Machine-learning estimates for possibly hypothetical materials (not calculations).

## EuCuOSe (space group P4/nmm)
ML-DFT (r2SCAN) results
shear modulus: 33 GPa

## chromium iron boride (CrFeB3) (space group Cmcm), (131) slab
ML-RPBE results
adsorption energy of OH by RPBE: -0.4 eV

## Ba3Ca/ZrO2 interface, interfacial oxygen 2 nm⁻²
ML-DFT (r2SCAN) results
remark: a learned potential made the glass
unrelaxed work of separation: 3.3 J/m²

## silver perrhenate (AgReO4) (space group P21/c)
ML-PBE0 results
electronic permittivity: 3.3

## titanium vanadium tungsten boride (TiVWB3) (space group Pmn21)
ML-PBEsol with spin–orbit coupling results
phonon-limited resistivity at 300 K: 17 μΩ cm

## non-crystalline (Ta2O5)0.504(TeO2)0.496
ML-r2SCAN+rVV10 results
remark: a learned potential made the glass
formation energy: -2.4 eV/atom

## amorphous H46Si54 at 1.691 g/cm³
ML-r2SCAN+rVV10 results
remark: a learned potential made the glass
formation energy: 0.2 eV/atom

## amorphous Al65Ti25As10 oxide
ML-DFT (r2SCAN) results
remark: a learned potential made the glass
formation energy: -3.0 eV/atom

## SrYGaGeO6 (space group Pc)
ML-r2SCAN+rVV10 results
electron effective mass: 0.4 electron masses

## Os3Tc on amorphous Al2O3
ML-DFT (r2SCAN) results
remark: a learned potential made the glass
unrelaxed work of separation: 1.8 J/m²

## C16H14Cl2Cu2N2O2 (space group P21/c)
ML-hybrid DFT (HSE06) results
estimated band gap: 2.4 eV

## Ba-Au compound Ba2Au17 (space group R-3m), (10-11) slab
ML-DFT (r2SCAN) results
adsorption energy of H by r2SCAN: -0.2 eV